ML-r2SCAN gives HfCo2Si2 in P4/nmm a percentage of solar radiation absorbed by an opaque slab of 47.1 %.
ML-r2SCAN predicts that Al7In6Ga8Ag in R32 has a percentage of solar radiation absorbed by an opaque slab of 15.9 %.
ML-r2SCAN predicts that Ga3Rh4Ag in R-3m has a percentage of solar radiation absorbed by an opaque slab of 43.8 %.
ML-r2SCAN gives Ga6AuGe in Amm2, #38 a percentage of solar radiation absorbed by an opaque slab of 19.0 %.